Estimated by a model fitted to DFT

P42/mnm RuO2(100) on Pnma BaCl2(001)
functional: ML-predicted r2SCAN+rVV10
remark: this method failed a lab check: work of separation
work of separation W_sep: 0.53 J m⁻²

Ti2InN (0001)/KPrS2 (0001)
functional: ML-predicted r2SCAN+rVV10
remark: this method failed a lab check: work of separation
work of separation W_sep: 0.52 J m⁻²